Throughout this document, values are a machine-learned model's estimates of what the named functional would produce, not calculations or measurements. Some random noise has been added.

For a vacant site bordered by one Sb and two Si in substitutional positions in germanium, we find the ML-predicted HSE total association energy (energy released when the vacancy and all dopants come together, all species neutral) to be about 1.69 eV.
In this work, the binding energy (positive if they attract) (between neutral defects) for an interstitial Co atom neighboring a Na substitutional in diamond-cubic Ge (Fd-3m) at the ML-predicted HSE level is 1.9 eV.
Estimated binding energy of the complex (neutral defects, isolated defects minus complex) for an antimony–arsenic defect pair (Sb_Si–As_C) in 4H-carborundum (ML-predicted HSE): 0.5 eV.
The value we adopt for the ML-predicted r²SCAN+rVV10 relaxed work of adhesion of the iridium(001)/iridium oxide (110) (rutile structure) interface with carbon at a dose of 1.1e15 cm^-2 (remark: this method has passed no lab check, and failed one on pairs that react) is about 2.8 J/m².
Property: total complex binding energy (summed formation energies of the neutral constituents minus that of the neutral cluster); system: the InB2V complex in diamond cubic silicon (Fd3̄m); ML-predicted HSE value: 3.1 eV.
Our ML-predicted HSE estimate of the binding energy (positive if they attract) (between neutral defects) for the Co_Si–Sr_Si complex in Si is 1.65 eV.
Within the ML-predicted r²SCAN+rVV10 approximation, the work of adhesion (energy per area to part the interface into relaxed surfaces, leaving the impurity where the energy is lower) for gold(111) deposited over an amount of oxygen equivalent to 0.85 ML on titanium nitride (110) (rock salt structure) (remark: this method has passed no lab check, and failed one on pairs that react) takes the value about 0.28 J/m².
Modelling an interface between hafnium disilicide and SiGe(001) containing one chlorine atom in an interstitial position (remark: an idealized interface) with ML-predicted r²SCAN, one finds that the segregation energy (dopant energy at the best interface site minus that inside the semiconductor) is -4.04 eV.
The ML-predicted r²SCAN result for the impurity-modified work of separation of a film of tungsten(110) on ditantalum boride (101) (CuAl2 structure) with a sheet density of 1.0e15 manganese atoms per cm² at the interface (remark: not checked against measurements) is 5.3 J/m².
